Surrogate-model predictions

* In(001)/AlF$_{3}$(10-14): ML-predicted r2SCAN+rVV10 (remark: this method failed a lab check: work of separation) work of separation 0.21 J/m²
* Pb(001) on W2C(101) (ζ-Fe2N structure): ML-predicted r2SCAN+rVV10 (remark: this method has passed no lab check, and failed one on pairs that react) work of separation 1.96 J/m²
* Ba$_{3}$GeO(010)/ferroelectric orthorhombic ZrO$_{2}$(110): ML-predicted r2SCAN+rVV10 work of separation 1.38 J/m²
* Nb(110)/CaGe$_{2}$O$_{5}$(010): ML-predicted r2SCAN+rVV10 (remark: this method failed a lab check: work of separation) work of separation 2.5 J/m²
* Fm3̄m Co₂MnSi(111)/Fm3̄m K₂PtCl₆(111) stack: ML-predicted r2SCAN+rVV10 (remark: this method failed a lab check: work of separation) work of separation 1.31 J/m²
* I4/mmm Pa(101) on Fm-3m Au(100): ML-predicted r2SCAN+rVV10 work of separation 3.98 J/m²
* Fm-3m Al(110) on Fm-3m KBr(100): ML-predicted r2SCAN+rVV10 (remark: this method failed a lab check: work of separation) work of separation 0.24 J/m²
* Sn(110)/RbDyO$_{2}$(0001): ML-predicted r2SCAN+rVV10 (remark: this method failed a lab check: work of separation) work of separation 0.39 J/m²
* Mo(100)/Rb$_{2}$TeCl$_{6}$(110): ML-predicted r2SCAN+rVV10 (remark: this method failed a lab check: work of separation) work of separation 2.29 J/m²
* Zr$_{3}$O(10-11)/Sr$_{2}$ZnN$_{2}$(001): ML-predicted r2SCAN+rVV10 (remark: this method failed a lab check: work of separation) work of separation 1.76 J/m²
* Fm-3m Yb(110) on C2/c Ta2O5(100): ML-predicted r2SCAN+rVV10 (remark: this method failed a lab check: work of separation) work of separation 1.41 J/m²
* rock salt-structured VN(001)/Pb(111) interface: ML-predicted r2SCAN+rVV10 (remark: this method has passed no lab check, and failed one on pairs that react) work of separation 0.89 J/m²
* Na(110)/VIr$_{3}$(100): ML-predicted r2SCAN+rVV10 work of separation 1.83 J/m²
* TiN(100)/LaZn$_{5}$(10-10): ML-predicted r2SCAN+rVV10 work of separation 1.28 J/m²
* FeB-structured ZrSi(210)/Ta(110) interface: ML-predicted r2SCAN+rVV10 (remark: this method has passed no lab check, and failed one on pairs that react) work of separation 3.74 J/m²
* Fm-3m YSb(100) on Fm-3m PbS(100): ML-predicted r2SCAN+rVV10 (remark: this method failed a lab check: work of separation) work of separation 1.21 J/m²